Neural-network predictions (not simulated directly).

ML-r²SCAN+rVV10 with HSE06 band edges predicts that CuZn(110) on Sr-ended SrZrO3(010) (orthorhombic perovskite structure) has an electron barrier height of 2.14 eV.

ML-r²SCAN+rVV10 with HSE06 band edges predicts that Ru (0001)/LaAlO3 (11−20) has an electron barrier height of 1.77 eV.